Machine-learning estimates, not calculations

baddeleyite-type hafnium dioxide, complex formed by an oxygen self-interstitial and a vanadium interstitial defect by ML-HSE (remark: shallow levels aren't counted) => (-/2-) charge transition level above the VBM 4.57 eV